Neural-network predictions for real and hypothetical materials:

ML-r²SCAN+rVV10 predicts that Zr12.7Hf11.7Si9O66.7 glass (remark: a learned potential made the glass) has an energy of formation ΔEf of -3.47 eV atom⁻¹.
ML-DFT-r2SCAN gives glassy iron-nickel-hafnium-boron (40 at.% Fe, 26 at.% Ni, 15 at.% Hf and 19 at.% B) (remark: a learned potential made the glass) an energy of formation ΔEf of -0.11 eV atom⁻¹.
ML-r²SCAN+rVV10 gives amorphous W68Al16Fe16 oxynitride with 29% N (remark: a learned potential made the glass) an energy of formation ΔEf of -1.86 eV atom⁻¹.
ML-r²SCAN+rVV10 gives Al12.8Hf10.8Ta10.1O66.2 glass (remark: a learned potential made the glass) an energy of formation ΔEf of -3.32 eV atom⁻¹.
ML-DFT-r2SCAN predicts that amorphous Zr67Ga26Y7 (remark: a learned potential made the glass) has an energy of formation ΔEf of -0.21 eV atom⁻¹.
ML-r²SCAN+rVV10 predicts that Si18.7Zr8.6Al7.3O65.5 glass (remark: a learned potential made the glass) has an energy of formation ΔEf of -3.16 eV atom⁻¹.
ML-r²SCAN+rVV10 gives amorphous Al90Ge10 oxide (remark: a learned potential made the glass) an energy of formation ΔEf of -3.04 eV atom⁻¹.
ML-r²SCAN+rVV10 predicts that P24.6Ba11.4Pb1.9O36.6N25.5 glass (remark: a learned potential made the glass) has an energy of formation ΔEf of -2.01 eV atom⁻¹.
ML-r²SCAN+rVV10 predicts that barium-hydrogen glass (82 at.% Ba and 18 at.% H, mass density 2.182 g cm⁻³) (remark: a learned potential made the glass) has an energy of formation ΔEf of -0.18 eV atom⁻¹.
ML-r²SCAN+rVV10 gives Ti20.7Ge12.7O66.7 glass (remark: a learned potential made the glass) an energy of formation ΔEf of -2.68 eV atom⁻¹.
ML-r²SCAN+rVV10 predicts that Hf31.7La7O36.2N25.1 glass (remark: a learned potential made the glass) has an energy of formation ΔEf of -2.89 eV atom⁻¹.
ML-r²SCAN+rVV10 gives amorphous Al17Sb12Sn5Te66 (remark: a learned potential made the glass) an energy of formation ΔEf of -0.16 eV atom⁻¹.
ML-DFT-r2SCAN gives glassy iron-hafnium-boron (64 at.% Fe, 7 at.% Hf and 29 at.% B) (remark: a learned potential made the glass) an energy of formation ΔEf of -0.06 eV atom⁻¹.
ML-r²SCAN+rVV10 gives Zr27.9Al4.8Sc1.7O65.6 glass (remark: a learned potential made the glass) an energy of formation ΔEf of -3.62 eV atom⁻¹.
ML-r²SCAN+rVV10 gives amorphous Ti40La38B22 oxide (remark: a learned potential made the glass) an energy of formation ΔEf of -3.39 eV atom⁻¹.
ML-r²SCAN+rVV10 gives Si21.6P6B5.7O66.7 glass (remark: a learned potential made the glass) an energy of formation ΔEf of -2.76 eV atom⁻¹.
ML-DFT-r2SCAN gives glassy iron-cobalt-boron-phosphorus (68 at.% Fe, 17 at.% Co, 8 at.% B and 7 at.% P) (remark: a learned potential made the glass) an energy of formation ΔEf of 0.00 eV atom⁻¹.
ML-r²SCAN+rVV10 predicts that zirconium-antimony-selenium glass (58 at.% Zr, 23 at.% Sb and 19 at.% Se) (remark: a learned potential made the glass) has an energy of formation ΔEf of -0.83 eV atom⁻¹.
ML-r²SCAN+rVV10 gives amorphous Mg71Zn21Ba8 oxide (remark: a learned potential made the glass) an energy of formation ΔEf of -2.57 eV atom⁻¹.
ML-r²SCAN+rVV10 predicts that phosphorus-nitrogen glass (56 at.% P and 44 at.% N, mass density 2.280 g cm⁻³) (remark: a learned potential made the glass) has an energy of formation ΔEf of -0.40 eV atom⁻¹.
ML-r²SCAN+rVV10 predicts that amorphous Si58W29B13 oxynitride with 19% N (remark: a learned potential made the glass) has an energy of formation ΔEf of -2.31 eV atom⁻¹.
ML-r²SCAN+rVV10 predicts that Si19.6P8.5B4.6O67.3 glass (remark: a learned potential made the glass) has an energy of formation ΔEf of -2.71 eV atom⁻¹.
ML-r²SCAN+rVV10 predicts that Te25.5Nb4.3Y3.3O66.8 glass (remark: a learned potential made the glass) has an energy of formation ΔEf of -1.60 eV atom⁻¹.
ML-r²SCAN+rVV10 gives Si24.4Al13.4Y2.8O32.1N27.3 glass (remark: a learned potential made the glass) an energy of formation ΔEf of -2.17 eV atom⁻¹.
ML-DFT-r2SCAN gives glassy iron-barium-tantalum-boron (71 at.% Fe, 14 at.% Ba, 5 at.% Ta and 10 at.% B) (remark: a learned potential made the glass) an energy of formation ΔEf of 0.16 eV atom⁻¹.
ML-r²SCAN+rVV10 predicts that amorphous Zn58Sn33Zr9 oxide (remark: a learned potential made the glass) has an energy of formation ΔEf of -1.87 eV atom⁻¹.
ML-r²SCAN+rVV10 predicts that amorphous Ga22Si15Ge6S57 (remark: a learned potential made the glass) has an energy of formation ΔEf of -0.54 eV atom⁻¹.
ML-r²SCAN+rVV10 predicts that glassy hafnium-antimony (65 at.% Hf and 35 at.% Sb) (remark: a learned potential made the glass) has an energy of formation ΔEf of -0.37 eV atom⁻¹.
ML-r²SCAN+rVV10 predicts that Ta20.6Ti6.6Si2.7O70.1 glass (remark: a learned potential made the glass) has an energy of formation ΔEf of -3.07 eV atom⁻¹.
ML-r²SCAN+rVV10 predicts that Al34.1Si7O46.5N12.4 glass (remark: a learned potential made the glass) has an energy of formation ΔEf of -2.73 eV atom⁻¹.
ML-r²SCAN+rVV10 predicts that Te16Hf9.7Zr7.7O66.7 glass (remark: a learned potential made the glass) has an energy of formation ΔEf of -2.41 eV atom⁻¹.
ML-r²SCAN+rVV10 gives Mg15.8In11Al7.3Ta6.5O59.4 glass (remark: a learned potential made the glass) an energy of formation ΔEf of -2.70 eV atom⁻¹.